Surrogate-model predictions

{"compound": "film of rhombohedral Ni₃C(11-23) on cubic Mg₂Sn(111)", "method": "estimated r2SCAN+rVV10", "remark": "this method failed a lab check: work of separation", "interfacial work of separation [J/m2]": 1.98}
{"compound": "film of trigonal NiTe₂(0001) on hexagonal WC(10-10)", "method": "estimated r2SCAN+rVV10", "interfacial work of separation [J/m2]": 1.03}
{"compound": "film of rhombohedral SrSn₂As₂(0001) on orthorhombic Ni₂Si(001)", "method": "estimated r2SCAN+rVV10", "interfacial work of separation [J/m2]": 1.59}
{"compound": "Im-3m Cs(110) on I41md TaAs(103)", "method": "estimated r2SCAN+rVV10", "interfacial work of separation [J/m2]": 0.91}
{"compound": "Fm-3m Na2S(111) on P4/nmm LaCuOSe(102)", "method": "estimated r2SCAN+rVV10", "interfacial work of separation [J/m2]": 0.45}
{"compound": "film of tetragonal Ir₃Si(001) on cubic SrN₂O₆(100)", "method": "estimated r2SCAN+rVV10", "remark": "this method failed a lab check: work of separation", "interfacial work of separation [J/m2]": 1.8}
{"compound": "film of tetragonal Fe₂B(101) on tetragonal Ba₂ZnN₂(101)", "method": "estimated r2SCAN+rVV10", "remark": "this method failed a lab check: work of separation", "interfacial work of separation [J/m2]": 0.38}
{"compound": "film of cubic Pd₁₃Te₃(111) on zinc-blende BN(111)B", "method": "estimated r2SCAN+rVV10", "remark": "this method failed a lab check: work of separation", "interfacial work of separation [J/m2]": 2.62}